Learned estimates of DFT results for possibly hypothetical materials (not first-principles results):

Formula, Symmetry, System, Method, Result
Li2In6Ag4Mo3S12, R-3, -, ML-r2SCAN, log moment slope with log volume 1.2
Ca6RuN5, Cmcm, -, ML-r2SCAN, elastic constant (C11) 136 GPa
La2Sn3Bi3, Pmmm, -, ML-r2SCAN+rVV10, states at Fermi level with spin-orbit coupling 0.60 per eV per atom
rhodium vanadate, P21212, -, ML-HSE06, largest atomic moment 0.7 μB
Y2Zn17, P63/mmc, -, ML-r2SCAN, lowest plasma frequency 4.1 eV
Li2BeGeO4, Pc, -, ML-r2SCAN shifted to the HSE06 gap, birefringence at 589 nm 0.011
zinc silicon arsenide, I-42d, -, ML-r2SCAN, electron mass (in the ab plane) 0.3 m_e
NaVTeO5, P-1, "(10-1) facet, from the bulk band edges", ML-r2SCAN, electron affinity 3.7 eV
C9H14CdN3LiO10, P-1, -, ML-r2SCAN+rVV10, distance to the next conduction band 0.0 eV
Ba16O15F, Im-3m, -, ML-r2SCAN, cohesive energy 5.1 eV/atom
Ba7Sr7Mn8O27, C2/m, -, ML-r2SCAN+U, Debye temperature 462 K
La3Ni4, R-3, -, ML-r2SCAN, sunlight absorbed by an opaque piece 40 %
La3MgGaS7, P63, -, ML-r2SCAN and HSE06, total infrared intensity 6100 km/mol
Ba3CaTe4, Cmmm, at 300 K, ML-r2SCAN, lattice thermal conductivity in 100 nm grains 2.5 W/(m K)
Co2Si(001) [Pnma]/BeO2H2(101) [P212121], -, -, ML-r2SCAN+rVV10, shortest distance across 1.8 Å
Ti5Au8Ga3, Pm-3m, -, ML-PBEsol, net moment 0.00 μB/atom